Surrogate-model predictions

tetragonal Ta3B2 (111)/orthorhombic Sr2Sn (001) stack by ML-predicted r2SCAN+rVV10 (remark: this method failed a lab check: work of separation) => work of separation 1.81 J/m²
Fm-3m SrF2(111) on Cmcm InI(010) by ML-predicted r2SCAN+rVV10 => work of separation 0.23 J/m²